These calculated values have been blurred a little, so none is exact.

The value we adopt for the approximate r2SCAN+rVV10 with HSE06 band edges hole barrier from the lower sheet into the upper of LaOCl on WSSe (remark: this method failed a lab check: barrier for holes) is about 2.98 eV.
Next is WTe₂/Mo₀.₂₅W₀.₇₅Te₂ bilayer (remark: this method failed a lab check: barrier for holes), where approximate r2SCAN+rVV10 with HSE06 band edges puts the hole barrier from the lower sheet into the upper at about 0.17 eV.
In the case of ZrSSe/SiH bilayer (remark: unreliable, as it has next to no gap; this method failed a lab check: barrier for holes), the hole barrier from the lower sheet into the upper from approximate r2SCAN+rVV10 with HSE06 band edges is 1.1 eV.
In approximate r2SCAN+rVV10 with HSE06 band edges, the hole barrier from the lower sheet into the upper associated with PtS₂/PtSe₂ bilayer (remark: this method failed a lab check: barrier for holes) is about 0.94 eV.
Next is BiOCl/antimonene bilayer (remark: this method failed a lab check: barrier for holes), where approximate r2SCAN+rVV10 with HSE06 band edges puts the hole barrier from the lower sheet into the upper at about 3.7 eV.
The approximate r2SCAN+rVV10 with HSE06 band edges functional places the hole barrier from the lower sheet into the upper for Mo₀.₂₅W₀.₇₅S₂/ZrS₂ bilayer (remark: this method failed a lab check: barrier for holes) at about -1.23 eV.
